At the ML-r2SCAN level, SnGa₃InZn₃Hf₆ in P4/mmm shows a cohesive energy of 4.41 eV/atom.
At the ML-r2SCAN+rVV10 level, Sc₆I₂Se in C2/m shows an interband contribution to ε_2 at 1.25 eV of 19.5.